Estimated by a model fitted to DFT

Q: What does ML-r²SCAN+rVV10 give for I-42d CuAlS2(110) on F-43m TiNiSn(110)?
A: The work of separation is 1.62 J/m².